crystal; symmetry; system; method; result
Cd12CrP23; No. 1; -; ML-r2SCAN+rVV10; density 4.44 g/cm³
Y10Mg6Ga2Fe6Ge3Pt4; No. 6; -; ML-r2SCAN; interband ε2 (3 eV) 12.2
GaIn3Ir2Ca2; No. 8; -; ML-r2SCAN; lowest plasma frequency 2.89 eV
InNiFeO6; No. 163; -; ML-r2SCAN; longitudinal sound speed 6.96 km/s
MnCo3Se4; No. 215; -; ML-r2SCAN+rVV10 and r2SCAN; largest shear thickness coupling k2 2.2 %
CaBa2Se3; No. 71; at 300 K; ML-r2SCAN+rVV10; lattice thermal conductivity 4.1 W/(m K)
MgF2; No. 74; -; ML-r2SCAN shifted to the HSE06 gap; direct absorption at 589 nm 0.0 per μm
NaGa3N6; No. 31; -; ML-r2SCAN shifted to the HSE06 gap; onset of direct absorption at 10 per μm 4.25 eV